Machine-learning estimates, not calculations

[estimated r2SCAN+rVV10] CrB4 (101) (Pnnm) grown on Au (111) (Fm-3m): ideal work of separation = 2.46 J/m²
[estimated r2SCAN+rVV10] Pnma Ni2Ge(001) on P63/mmc Ti(0001): ideal work of separation = 4.98 J/m²
[estimated r2SCAN+rVV10] ScGe (001) (Cmcm) grown on CuTe (001) (Pmmn): ideal work of separation = 0.77 J/m²
[estimated r2SCAN+rVV10] I4/mmm TiH2(101) on Pnma Cr3C(011): ideal work of separation = 3.61 J/m²